Estimates from a network trained on simulations for known or invented materials (not first-principles results).

When FrEuBr3 (No. 63) is calculated with ML-r2SCAN+rVV10 shifted to the HSE06 gap, the photon energy hν at the 1 per micron onset of direct absorption is 3.14 eV.
We ran ML-r2SCAN+rVV10 shifted to the HSE06 gap on Bi2In4S9 (No. 11) and found that its photon energy hν at the 1 per micron onset of direct absorption is 2.69 eV.
We ran ML-r2SCAN+rVV10 shifted to the HSE06 gap on Na2BeSnO4 (I-4) and found that its photon energy hν at the 1 per micron onset of direct absorption is 4.48 eV.
We ran ML-r2SCAN shifted to the HSE06 gap on NaPdLiF6 (No. 102) and found that its photon energy hν at the 1 per micron onset of direct absorption is 4.43 eV.
When C12H14CaCl2N2 (P-1) is calculated with ML-r2SCAN+rVV10 shifted to the HSE06 gap, the photon energy hν at the 1 per micron onset of direct absorption is 4.72 eV.
We ran ML-r2SCAN+rVV10 shifted to the HSE06 gap on Cs2TlN (No. 146) and found that its photon energy hν at the 1 per micron onset of direct absorption is 1.26 eV.
We ran ML-r2SCAN shifted to the HSE06 gap on Al3V8(BO3)11 (R32) and found that its photon energy hν at the 1 per micron onset of direct absorption is 2.94 eV.
We ran ML-r2SCAN shifted to the HSE06 gap on Fr2Pb2Mn2O7 (No. 164) and found that its photon energy hν at the 1 per micron onset of direct absorption is 3.00 eV.